Estimates for ideal, clean interfaces

{"compound": "Fm-3m Rh(110) grown on P-3m1 Co2AlSi2(0001)", "method": "estimated r2SCAN+rVV10", "interface separation energy [J m⁻²]": 4.8}
{"compound": "Pnnm Pd2B(010) grown on Fd-3m SrPd2(110)", "method": "estimated r2SCAN+rVV10", "interface separation energy [J m⁻²]": 3.1}
{"compound": "Pnma TiSi(210) grown on I41md TaAs(001)", "method": "estimated r2SCAN+rVV10", "interface separation energy [J m⁻²]": 4.1}
{"compound": "Pm-3m LiTl(110) grown on P4/mcc TaTe4(100)", "method": "estimated r2SCAN+rVV10", "interface separation energy [J m⁻²]": 0.8}
{"compound": "Im-3m Nb(110) grown on Pm-3m SrTiO3(100)", "method": "estimated r2SCAN+rVV10", "remark": "this method failed a lab check: work of separation", "interface separation energy [J m⁻²]": 2.8}
{"compound": "Pm-3m MgAg(110) grown on P-6m2 NbN(10-11)", "method": "estimated r2SCAN+rVV10", "interface separation energy [J m⁻²]": 2.5}
{"compound": "Sb(0001) on top of LaAlO3(10−14)", "method": "estimated r2SCAN+rVV10", "remark": "this method failed a lab check: a work of adhesion's change between two substrates", "work of interfacial separation per unit area [J m⁻²]": 0.4}
{"compound": "Im-3m Na(110) grown on P4/mmm FePt(101)", "method": "estimated r2SCAN+rVV10", "interface separation energy [J m⁻²]": 1.6}
{"compound": "Fm-3m La(111) grown on R-3m SrSn2As2(0001)", "method": "estimated r2SCAN+rVV10", "interface separation energy [J m⁻²]": 1.3}
{"compound": "Pa-3 PdSb2(100) grown on P-3m1 La2O3(0001)", "method": "estimated r2SCAN+rVV10", "remark": "this method failed a lab check: work of separation", "interface separation energy [J m⁻²]": 0.5}
{"compound": "Fm-3m Cu(111) grown on Pm-3n W(100)", "method": "estimated r2SCAN+rVV10", "interface separation energy [J m⁻²]": 4.4}
{"compound": "Ca(001) on top of ZrC(110)", "method": "estimated r2SCAN+rVV10", "remark": "this method has passed no lab check, and failed one on pairs that react", "work of interfacial separation per unit area [J m⁻²]": 2.7}
{"compound": "R3m NiS(11-20) on F-43m GaN(110)", "method": "estimated r2SCAN+rVV10", "remark": "this method failed a lab check: work of separation", "interface separation energy [J m⁻²]": 1}
{"compound": "Ti(0001) on top of LiYF4(112)", "method": "estimated r2SCAN+rVV10", "remark": "this method failed a lab check: a work of adhesion's change between two substrates", "work of interfacial separation per unit area [J m⁻²]": 1.1}
{"compound": "Pnma PtGe(001) grown on P213 OsSi(110)", "method": "estimated r2SCAN+rVV10", "remark": "this method failed a lab check: work of separation", "interface separation energy [J m⁻²]": 2.9}
{"compound": "Pm-3m HfIr3(111) grown on P4/nmm PbClF(001)", "method": "estimated r2SCAN+rVV10", "remark": "this method failed a lab check: work of separation", "interface separation energy [J m⁻²]": 1}
{"compound": "Fm-3m Na2Se(111) on P42/mnm ZnF2(101)", "method": "estimated r2SCAN+rVV10", "interface separation energy [J m⁻²]": 0.5}
{"compound": "Pm-3m LaSn3(100) grown on I4/mcm Pt3Ge(101)", "method": "estimated r2SCAN+rVV10", "interface separation energy [J m⁻²]": 2.6}
{"compound": "I4/mmm TaNi2(110) grown on Pm-3m TbHg(111)", "method": "estimated r2SCAN+rVV10", "interface separation energy [J m⁻²]": 3.1}
{"compound": "Ce(001) on top of SrF2(110)", "method": "estimated r2SCAN+rVV10", "remark": "this method failed a lab check: a work of adhesion's change between two substrates", "work of interfacial separation per unit area [J m⁻²]": 0.7}
{"compound": "Pm-3m Pd3Sn(100) grown on Pm-3m YZn(100)", "method": "estimated r2SCAN+rVV10", "interface separation energy [J m⁻²]": 4}
{"compound": "Fm-3m ZrO2(111) grown on R-3c AlF3(0001)", "method": "estimated r2SCAN+rVV10", "interface separation energy [J m⁻²]": 1.1}
{"compound": "I4/mmm TiGa3(112) grown on I4/mcm Ba3SiO5(001)", "method": "estimated r2SCAN+rVV10", "remark": "this method failed a lab check: work of separation", "interface separation energy [J m⁻²]": 1.4}
{"compound": "Pnma PtSi(100) grown on Fm-3m Li2Te(111)", "method": "estimated r2SCAN+rVV10", "remark": "this method failed a lab check: work of separation", "interface separation energy [J m⁻²]": 0.8}